ML-r²SCAN predicts that Hf15CuPd16Rh6 (#167) has an estimated band gap of 0.00 eV.

ML-r2SCAN+U gives Rb6OBr4 (R-3c) a B0 of 13.4 GPa.